Q: What does ML-HSE06 give for (NO)F·3HF in R3?
A: The estimated band gap is 5.42 eV.

Task: estimate the ML-r2SCAN with hybrid band edges result for the amorphous Al₀.₅Be₀.₅O₁.₀₇N₀.₁₂/GaN interface (remark: a learned potential made the glass; this method failed a lab check).
Answer: electron barrier 2.60 eV

Q: What does ML-r2SCAN+rVV10 give for Pnma PdSi(101) on P63/mmc Tc(10-11) (remark: this method failed a lab check)?
A: The work of separation is 4.16 J/m².

Task: estimate the ML-r2SCAN+rVV10 result for the (20-21) facet of Rh₂Te in P6₃/mmc.
Answer: surface energy 1.22 J/m²